Estimated by a model fitted to DFT

{"compound": "Pm-3m MgAu(110) grown on Pm-3m ZrRu(100)", "method": "ML-predicted r2SCAN+rVV10", "work of separation [J/m²]": 3}